ML estimates for real and hypothetical materials.

When Mg2Zr2Ag in I4/mmm, no. 139 is calculated with ML-r2SCAN, the estimated band gap is 0.00 eV. We ran ML-r2SCAN+rVV10 with HSE06 band edges on the Sc2Si2O7 (111)–Ni (111) interface and found that its n-type barrier height is 2.29 eV. We ran ML-r2SCAN+rVV10 on a bilayer of AgAlP2Se6 (remark: this method failed a lab check) and found that its interlayer separation energy is 0.257 J/m2. We ran ML-r2SCAN+rVV10 with HSE06 band edges on cubic SrS (100) contacted by monoclinic Ta2Se3 (10-1) (remark: this method failed a lab check) and found that its n-type barrier height is 2.31 eV. We ran ML-r2SCAN on the (1 0 -1) surface of PbLa7GaIn7O24 in P1, no. 1 and found that its E_surf is 1.12 J/m2. When C6H5Cl3S in P-1 is calculated with ML-r2SCAN+rVV10, the m_e* is 3.5 mₑ. We ran an ML model of a dielectric-dependent hybrid + spin-orbit coupling on the La0.5Y0.5LuO3/Ba0.5Pb0.5ZrO3 heterojunction, pseudomorphic on SrZrO3(001) (remark: this method failed a lab check) and found that its conduction-band edge of Ba0.5Pb0.5ZrO3 above that of La0.5Y0.5LuO3 is -2.18 eV. When monolayer α-In2Se3 (octahedral In down) on TiN(110) is calculated with ML-r2SCAN+rVV10 with HSE06 band edges (remark: this method failed a lab check), the n-type barrier height is -0.15 eV. We ran ML-HSE06 on Hf4Mg3GeO12 in Amm2 and found that its estimated band gap is 4.06 eV. When La2FeRhO6 in P2_1/c, no. 14 is calculated with ML-r2SCAN, the valence-band hole effective mass is 2.36 mₑ. We ran ML-r2SCAN+rVV10 with HSE06 band edges on cubic BaSnO3 (100) contacted by tetragonal WSi2 (101), coincidence cell 3 (remark: this method failed a lab check) and found that its n-type barrier height is -0.48 eV. When the (1 0 0) surface of Ni4Co3Si in P2_1, no. 4 is calculated with an ML model of the study of adsorption in HSE06 (starting from r2SCAN's structures), the adsorption energy E_ads of CO calculated with the HSE06 hybrid functional is -1.87 eV. When NaSrAsS4 in Ama2 is calculated with ML-r2SCAN+rVV10, the ΔE_f is -1.15 eV per atom. When TaH8Rh7O16 in R-3, no. 148 is calculated with ML-r2SCAN, the rigidity modulus is 52 GPa. When the β-Al1.25In0.25Ga0.5O3/β-AlIn0.25Ga0.75O3 heterojunction, pseudomorphic on β-Al1.25Ga0.75O3(010) is calculated with an ML model of a dielectric-dependent hybrid + spin-orbit coupling (remark: this method failed a lab check), the conduction-band edge of β-AlIn0.25Ga0.75O3 above that of β-Al1.25In0.25Ga0.5O3 is -0.14 eV. We ran an ML model of the study of a defect (r2SCAN, against HSE06's band edges) on Mn(Al) in CuZn2AlTe4 in I-42m, no. 121 (remark: further charges may be stable) and found that its energy of formation of the defect with the Fermi energy at the gap centre, in the growth limit that favours it is -0.19 eV. When N(O) in InGaO3 in P6_3/mmc, no. 194 is calculated with ML-r2SCAN with HSE06 band edges (remark: further charges may be stable), the trap level E_t − E_v (0/+) is 1.14 eV. When Al0.3125Ga0.6875As/AlP0.5625Sb0.4375 on GaAs(001) is calculated with ML-HSE06 + spin-orbit coupling (remark: this method failed a lab check), the conduction-band edge of AlP0.5625Sb0.4375 above that of Al0.3125Ga0.6875As is -0.29 eV. We ran ML-r2SCAN+rVV10 on glassy SbSe (atomic ratio Sb:Se = 25:75) (remark: a learned potential made the glass) and found that its energy of formation from the elements is -0.06 eV per atom. When Pt5Ge in Cmmm, no. 65 is calculated with ML-r2SCAN, the plasma frequency is 4.10 eV. When glassy Al-Si-O-N (cation ratio Al:Si = 59:41, N/(N+O) = 0.06) is calculated with an ML model of a learned potential, the density (d) is 2.65 g/cm³. When BiGaSeO6 in P312, no. 149 is calculated with ML-PBE0, the estimated band gap is 3.92 eV. When Sr4ZrSn3O12 in Cmc21 is calculated with ML-r2SCAN, the m_e* is 0.41 mₑ. We ran ML-r2SCAN on amorphous SiO2/HfO2 with an oxide layer of 75% Ce and 25% Ca (remark: a learned potential made the glass; this method failed a lab check; the HfO2 is largely crystalline) and found that its ΔV_T is -0.546 V. We ran ML-r2SCAN+D4 on N6S5 in C2/c and found that its ΔE_f is 0.26 eV per atom. We ran ML-HSE06 on Rb2Cu2Cl5 in Ima2, no. 46 and found that its estimated band gap is 0.00 eV. We ran ML-r2SCAN+rVV10 on the (1 3 1) surface of NdPt3S6 in C2/m, no. 12 and found that its E_surf is 0.82 J/m2. We ran ML-HSE06 + spin-orbit coupling on the MgS/ZnCdSe (62.5% Zn) heterojunction, pseudomorphic on InP(001) (remark: this method failed a lab check) and found that its conduction-band edge of Zn0.625Cd0.375Se above that of MgS is -1.05 eV. We ran ML-r2SCAN+rVV10 on glassy Hf-Zn-O-N (cation ratio Hf:Zn = 64:36, N/(N+O) = 0.25) (remark: a learned potential made the glass) and found that its energy of formation from the elements is -2.64 eV per atom. We ran ML-r2SCAN+rVV10 with HSE06 band edges on 4H SiC (10-10) contacted by cubic Fe (100) (remark: this method failed a lab check) and found that its n-type barrier height is 1.70 eV. When F(O) in Bi14O16(SeO4)5 in C2, no. 5 is calculated with ML-HSE06 (remark: further charges may be stable), the trap level E_t − E_v (0/+) is 2.79 eV. We ran ML-rev-vdW-DF2 on HfMnTe4 in I2_13, no. 199 and found that its ΔE_f is -0.40 eV per atom.